Estimated by a model fitted to DFT

formula & symmetry & system & functional & result \\
\hline
4H-SiC & #186 & Sb$_{C}$-Ga$_{Si}$ complex & ML-predicted HSE06 & E$_b$ for Fermi energy at the valence band edge (isolated defects minus complex) 1.16 eV \\
theta-Al$_2$O$_3$ & - & Cu$_{i}$-Be$_{Al}$ complex & ML-HSE06 & E$_b$ for neutral pair from neutral constituents (isolated defects minus complex) 6.38 eV \\
wurtzite GaN & #186 & Co$_{i}$-F$_{N}$ complex & estimated HSE06 & E$_b$ for neutral pair from neutral constituents (isolated defects minus complex) 0.84 eV \\
monoclinic HfO$_2$ & - & Ta$_{Hf}$-K$_{Hf}$ complex & surrogate HSE06 & E$_b$ for K$_{Hf}$′ + Ta$_{Hf}^{•}$ -> (K$_{Hf}$-Ta$_{Hf}$)$^{×}$ (isolated defects minus complex) 0.49 eV \\